ML-DFT (r2SCAN) predicts that LiBe2AlP2Se (P2) has a transverse speed of sound of 4.30 km/s.
ML-DFT (r2SCAN) gives Mg12Ti3Zn4In4Sn3 (P4/mmm) a transverse speed of sound of 2.60 km/s.
ML-r2SCAN+rVV10 predicts that C18H20CuN4O6 (P-1) has a transverse speed of sound of 2.00 km/s.
ML-r2SCAN+rVV10 gives OsOBr4 (P21/c) a transverse speed of sound of 1.196 km/s.